Formula & Space group & Case & Theory & Remark & Result \\
\hline
HgZn₂S₃ & Cmc2₁ & - & ML-DFT-HSE06 & - & electronic permittivity 5.77 \\
HfTi₈Ni₃Bi₉S₃ & P4mm & - & ML-HSEsol & - & estimated band gap 0.00 eV \\
InₓGa₁₋ₓAs (x = 0.9375)/Zn₀.₃₁₂₅Mg₀.₆₈₇₅Se₀.₃₁₂₅Te₀.₆₈₇₅ heterostructure (substrate: ZnTe(001)) & - & - & ML-HSE06 + spin-orbit coupling & this method failed a lab check & hole barrier from the first layer into the second 0.64 eV \\
Al₀.₉Sc₀.₁O₀.₉₁N₀.₃₉ on 4H-SiC & - & - & ML-r2SCAN with hybrid band edges & a learned potential made the glass; this method failed a lab check & electron barrier 0.70 eV \\
InₓAl₁₋ₓAs (x = 0.75)/AlAs₁₋ₓSbₓ (x = 0.625) heterostructure (substrate: InP(001)) & - & - & ML-HSE06 + spin-orbit coupling & this method failed a lab check & electron barrier from the first layer into the second 0.74 eV \\
RuSeS & P3m1 & absolute temperature 300 K & ML-r2SCAN+rVV10 & - & isotopically pure lattice thermal conductivity 35 W/(m K) \\
LiFeAsO₄ & Fdd2 & - & ML-DFT-HSE06 & - & electronic permittivity 3.17 \\
Zr₅Te₆(11-20) on a GeO₂(110) [I-42d] substrate & - & - & ML-r2SCAN+rVV10 with HSE06 band edges & this method failed a lab check & electron barrier 0.86 eV \\
FeCoAs₃Te & P2₁ & - & ML-r2SCAN+rVV10 & - & mean linear thermal expansion at 300 K 9.1 ppm/K \\
Sr₂Pt₂Ag & Immm & - & ML-DFT-r2SCAN & - & bulk modulus 73 GPa \\
AlBO₃ & P2/m & - & ML-GW (G0W0 from HSE06) & - & estimated band gap 10.05 eV \\
1L GeS on a PtTe₂ electrode & - & - & ML-r2SCAN+rVV10 & - & unrelaxed work of separation 0.33 J/m² \\
Zr₂Ni(101) on a Pr(0001) substrate & - & - & ML-r2SCAN+rVV10 & this method failed a lab check & work of separation 2.63 J/m² \\
Ga₇Si₂P₇ & R3m & - & ML-DFT-r2SCAN & - & static dielectric constant 11.8 \\
(210) ordered Hg₀.₅Zn₀.₅As₂ surface & P1 & from the bulk band edges & ML-DFT-HSE06 & - & ionization energy 5.18 eV \\
amorphous 74.2MgO·12.4In₂O₃·13.5SnO₂ & - & - & ML-r2SCAN+rVV10 & a learned potential made the glass & formation energy -2.40 eV/atom \\
Be₅Te₃O₂ & I-4m2 & substitutional Sb on the Te site (Sb_{Te}), at the allowed chemical potentials that minimize its formation energy & ML-r2SCAN with HSE06 band edges & further charges may be stable & formation energy with Fermi level in mid gap 0.64 eV \\
CsNa₂ScAl₂V₈Ti₁₄O₄₆ & P1 & - & ML-r2SCAN+U+rVV10 & - & shear modulus 39.1 GPa \\
InGa12Co6 & R-3m & - & ML-DFT-r2SCAN & - & plasma frequency 2.68 eV \\
SiO₂ with a Ta₃Ag metal gate & - & - & ML-DFT-r2SCAN & a learned potential made the glass & unrelaxed work of separation 1.09 J/m² \\
1L α-In₂Se₃ (tetrahedral In down) on an Y(0001) electrode & - & - & ML-r2SCAN+rVV10 with HSE06 band edges & this method failed a lab check & electron barrier 0.39 eV \\
Ca₁₃In₂ & P2₁/m & - & ML-DFT-r2SCAN & - & estimated band gap 0.00 eV \\
amorphous 35.1Al₂O₃·64.9SrO & - & - & ML-r2SCAN+rVV10 & a learned potential made the glass & density 3.76 g/cm³ \\
CrMn2Co & P21 & (010) surface & ML-DFT-r2SCAN & - & surface energy 2.14 J/m2 \\